Machine-learning estimates, not calculations

Within surrogate HSE06, substitutional sulfur on the oxygen sublattice beside a Cl_O substitution in corundum (Al2O3) (remark: shallow levels aren't counted) is found to have a transition level above valence band (+3/+2) of 1.39 eV.
The Si-on-O substitution in the first coordination shell of Cu occupying one La site in hexagonal La2O3 was studied in ML-HSE06 (remark: shallow levels aren't counted), where its +6/+4 thermodynamic level (from VBM) equals 0.89 eV.